Predictions of a model fitted to DFT for materials that may not exist (not simulated directly):

compound, space group, case, method, remark, result
InSe monolayer in contact with TaC (100), -, -, ML-r2SCAN+rVV10 with HSE06 band edges, this method failed a lab check, Schottky barrier to the conduction band 0.0 eV
trigonal MgCl2 (0001) covered by rhombohedral Sb (0001), -, -, ML-r2SCAN+rVV10 with HSE06 band edges, this method failed a lab check, Schottky barrier to the conduction band 2.2 eV
Sc2RhTe6, P-31m, (0001) surface, ML-r²SCAN, -, surface formation energy 0.1 J/m2
Gd2 Ir3 Si1, R-3m, "V_Ir^0, Ir-rich", ML-r²SCAN, -, formation energy E_f 2.2 eV